Estimated by a model fitted to DFT

{"compound": "3C-SiC", "space_group": "F-43m", "system": "Ge on C's site next to P on C's site", "method": "ML-estimated DFT-HSE06", "remark": "shallow levels aren't counted", "transition level below conduction band (+2/+1) [eV]": 2.19}